formula; space group; theory; remark; result
monolayer phosphorene on ZrSiSe; -; ML-r²SCAN+rVV10 with HSE06 band edges; this method failed a lab check; electron barrier height 0.9 eV
monoclinic La₆SiSe₃Ru₂ (112̄); #12; ML-r²SCAN+rVV10; -; specific surface energy 0.8 J m⁻²